ML estimates for possibly hypothetical materials (not calculations).

ML-r²SCAN with HSE06's shift run on non-crystalline Al0.88Hf0.08Y0.04O1.54 (remark: a learned potential made the glass; this method failed a lab check) finished: estimated Tauc gap = 5.90 eV